Machine-learning estimates for real and hypothetical materials (not calculations).

[ML-r2SCAN] TiCu/Si(100): specific interface energy γ_i = -0.36 J/m^2
[ML-r2SCAN] RuB2/InAs(110): specific interface energy γ_i = 1.43 J/m^2
[ML-r2SCAN] Ti5Si3/Ga2AsP(110): specific interface energy γ_i = 0.58 J/m^2
[ML-r2SCAN] ScB12/AlN(000-1): specific interface energy γ_i = 1.79 J/m^2
[ML-r2SCAN] Re/GaN(0001): specific interface energy γ_i = 2.25 J/m^2
[ML-r2SCAN] Nb4N5/AlN(000-1): specific interface energy γ_i = 1.29 J/m^2
[ML-r2SCAN] PtSi on InP(001): specific interface energy γ_i = 0.69 J/m^2
[ML-r2SCAN] Ca2In/SiGe(100): specific interface energy γ_i = -0.26 J/m^2